Task: estimate the ML-r²SCAN+rVV10 result for single-layer ZrS₂ contacted by Ni (111).
Answer: unrelaxed W_sep 1.60 J m-2

Task: estimate the ML-DFT-r2SCAN result for Rb₃ReH₈ (I4̄2m).
Answer: hole eff. mass 13.2 m_e

Q: What does ML-r²SCAN+rVV10 and HSE06 give for CuC₄N₂H₄I₂ (C2/m)?
A: The static dielectric constant is 5.31.

Q: What does ML-HSE06 + spin-orbit coupling give for InAs/GaAs0.5Sb0.5 on InAs0.8125Sb0.1875(001) (remark: this method failed a lab check)?
A: The E_c(GaAs₀.₅Sb₀.₅) - E_c(InAs) is 0.40 eV.